Compound & Symmetry & System & Functional & Remark & Result \\
\hline
AcTh₂NbO₈ & #62 & - & ML-r²SCAN & - & mh* 2.4 m0 \\
amorphous Al59Si41 oxynitride with 38% N & - & - & ML-r²SCAN & a learned potential made the glass & ΔEf -2.3 eV/atom \\
Au6Zn8In & R-3 & - & ML-r²SCAN & - & ΔHf -0.2 eV/atom \\
ScSi on amorphous ZrO2 & - & - & ML-r²SCAN & a learned potential made the glass & unrelaxed work of adhesion 3.2 J/m2 \\
In₀.₅₆₂₅Al₀.₁₂₅Ga₀.₃₁₂₅P/aluminum arsenide heterojunction, pseudomorphic on Ge(110) & - & - & ML-HSE06 with spin–orbit coupling & this method failed a lab check & CBO (AlAs relative to In₀.₅₆₂₅Al₀.₁₂₅Ga₀.₃₁₂₅P) -0.1 eV \\
hexagonal tungsten carbide (101̄0)/B1 sodium hydride (100) junction & - & - & ML-r²SCAN+rVV10 & this method failed a lab check & ideal work of separation 0.6 J/m2 \\
Ca₆AlN₅ & #193 & pair of Ca_Al and Al_Ca antisite defects, charge: 0 & ML-r²SCAN & - & energy cost of swapping two nearby atoms 3.1 eV \\
In2Cu6S2O5 & P213 & (221) surface, from the bulk band edges & ML-r²SCAN & - & ionisation energy 5.3 eV \\